Predictions of a model fitted to DFT for possibly hypothetical materials (not first-principles results).

ML-r2SCAN run on Ba2La3Y3Hf2Au10 (#47) finished: estimated band gap = 0.00 eV